Surrogate-model predictions for real and hypothetical materials.

Mg2TiO4 in P4122, (001) surface, from the bulk band edges | ML-HSE06 | ionization energy: 7.4 eV
CsKY2Co2S6 in P-1 | ML-r2SCAN+rVV10 | formation energy: -1.6 eV/atom